Surrogate-model predictions

Pnma TiB(001) on Fm-3m Co(100) / ML-r2SCAN+rVV10 / work of separation 4.42 J/m²
Pm-3m TmMg(100) on Fm-3m Ir2P(110) / ML-r2SCAN+rVV10 / work of separation 4.35 J/m²
NaF(100) (Fm-3m) with a Ti(10-10) (P63/mmc) overlayer / ML-r2SCAN+rVV10 (remark: this method failed a lab check: work of separation) / work of separation 0.74 J/m²
Bi2O3(010) (P21/c) with a Tc(10-10) (P63/mmc) overlayer / ML-r2SCAN+rVV10 (remark: this method failed a lab check: work of separation) / work of separation 1.38 J/m²
SrMg2Sb2(0001) (P-3m1) with a SrHg(111) (Pm-3m) overlayer / ML-r2SCAN+rVV10 (remark: this method failed a lab check: work of separation) / work of separation 0.91 J/m²
Ti2C(110) (Fd-3m) with a Ta6S(100) (C2/c) overlayer / ML-r2SCAN+rVV10 / work of separation 3.8 J/m²
MnO2(100) (P42/mnm) with a Cr2AlC(10-10) (P63/mmc) overlayer / ML-r2SCAN+rVV10 (remark: this method failed a lab check: work of separation) / work of separation 2.22 J/m²
K(110) (Im-3m) with a LaNi2(111) (Fd-3m) overlayer / ML-r2SCAN+rVV10 / work of separation 0.5 J/m²
P6/mmm SrPd5(10-10) on I-42d ZnSnAs2(110) / ML-r2SCAN+rVV10 (remark: this method failed a lab check: work of separation) / work of separation 2.68 J/m²
CaAgAs(10-10) (P-62m) with an Y2C(0001) (R-3m) overlayer / ML-r2SCAN+rVV10 (remark: this method failed a lab check: work of separation) / work of separation 2.29 J/m²
Ir(001) coating on B-terminated aluminium diboride-structured ScB2(11−21) / ML-r2SCAN+rVV10 (remark: this method has passed no lab check, and failed one on pairs that react) / work of separation 5.89 J/m²
SrTl(111) (Pm-3m) with a Ti2O(10-10) (P-3m1) overlayer / ML-r2SCAN+rVV10 / work of separation 2.47 J/m²
SmRh(110) (Pm-3m) with a PtCoO2(0001) (R-3m) overlayer / ML-r2SCAN+rVV10 / work of separation 5.04 J/m²
Ni3Se2(10-11) (R32) with a TaB(111) (Cmcm) overlayer / ML-r2SCAN+rVV10 / work of separation 2.55 J/m²
YSi2(11-20) (P6/mmm) with a NiGe(011) (Pnma) overlayer / ML-r2SCAN+rVV10 / work of separation 1.71 J/m²
Pmn21 Ag3PS4(100) on I-42d ZnSnP2(110) / ML-r2SCAN+rVV10 / work of separation 0.6 J/m²